Predictions of a model fitted to DFT for possibly hypothetical materials:

formula	space group	functional	remark	result
Bi$_{9}$Co$_{2}$	Amm2	ML-r2SCAN	-	predicted band gap 0.00 eV
F$_{6}$KLiSe	P312	ML-r2SCAN	-	hole mass 21.0 m_e
C$_{6}$H$_{10}$O$_{5}$	C2	ML-r2SCAN+rVV10	-	hole mass 6.6 m_e
melt-quenched amorphous Si$_{0.75}$Y$_{0.18}$La$_{0.07}$O$_{1.34}$N$_{0.36}$	-	ML-HSE06	a learned potential made the glass	predicted gap with tail states 4.74 eV
As$_{2}$Li$_{8}$Te	Immm	ML-r2SCAN	-	energy of formation -0.89 eV per atom
LaMgPdIn3	Pmma	ML-r2SCAN	-	plasma frequency 3.32 eV
Tb3Ti2Nb2Si6Os6	Amm2	ML-r2SCAN	-	plasma frequency 2.31 eV
3C-SiC(100) covered by NbIr	-	ML-r2SCAN with HSE06 band edges	this method failed a lab check	electron barrier 0.64 eV
Ra(110)/SnO$_{2}$(100) Schottky contact, fit 2	-	ML-r2SCAN+rVV10 with HSE06 band edges	this method failed a lab check	electron barrier -0.72 eV
In(110)/ZnIn$_{2}$S$_{4}$(100) (Fd$\bar{3}$m)	-	ML-r2SCAN+rVV10	this method failed a lab check	work of separation 0.81 J/m²
melt-quenched amorphous (Ta$_{2}$O$_{5}$)$_{0.74}$(Sc$_{2}$O$_{3}$)$_{0.26}$	-	ML-r2SCAN+rVV10	a learned potential made the glass	density 7.03 g/cm³
Eu2MgZn	P4/mmm	ML-r2SCAN+rVV10	-	predicted band gap 0.00 eV
Cd$_{2}$SbTe	P$\bar{6}$m2	ML-r2SCAN+rVV10	-	shear modulus 14.2 GPa
Cu6CoSnS8	F-43m	ML-r2SCAN	-	plasma frequency 2.41 eV
amorphous Ge28Si19Ga26S27	-	an ML model of a learned potential	-	density 3.90 g/cm³
CdCrO$_{8}$Ti$_{2}$	P$\bar{1}$	ML-r2SCAN+U	-	predicted band gap 1.45 eV